Throughout this document, values are a machine-learned model's estimates of what the named functional would produce, not calculations or measurements. Some random noise has been added.

Applied to a single W interstitial at the amorphous Hf0.6Mg0.4O1.6/Si(100) interface (remark: an idealized interface; a learned potential made the glass), ML-DFT (r2SCAN) gives the solute segregation energy (energy with the dopant at its preferred interface site less that with it in the semiconductor) as 0.3 eV.
Method: ML-hybrid DFT (HSE06); property: complex binding energy (neutral defects, energy cost of separating the pair); structure: interstitial O next to interstitial Pt in alpha-SnO (P4/nmm); value: about 0.5 eV.
Method: ML-r²SCAN+rVV10; property: impurity-modified work of separation; structure: an interface holding 7.7 atoms/nm² of F between Au(111) and Mo-terminated Mo3Si(001) (A15 structure) (remark: this method has passed no lab check, and failed one on pairs that react); value: 0.8 J/m2.
The best-site segregation energy (interface minus semiconductor interior) obtained with ML-DFT (r2SCAN) for Sn on a host lattice site at the interface between Ca5Ge3 and Si(100) (remark: an idealized interface) is -0.9 eV.
The value we adopt for the ML-hybrid DFT (HSE06) pairing energy for neutral defects (energy released on pairing) of Al on Ge's site next to Te on Ge's site in diamond-cubic Ge (Fd-3m) is 1.7 eV.
In the case of the Mo_i defect held at the C2V cluster in diamond cubic silicon (Fd-3m, no. 227) (remark: all defects neutral), the incremental interstitial binding energy from ML-hybrid DFT (HSE06) is 3.7 eV.
ML-r²SCAN+rVV10 | YOF(0001) (rhombohedral oxyfluoride structure) coated with Cr(110), with B at 0.81 monolayer coverage at the boundary (remark: this method failed a lab check: a work of adhesion's change between two substrates) | interfacial work of separation (both surfaces relaxed, impurity retained by the one that binds it more strongly) | 0.5 J/m2
